LaCoSi (space group P4/nmm, #129) by ML-r2SCAN+rVV10 -> predicted bandgap energy 0.00 eV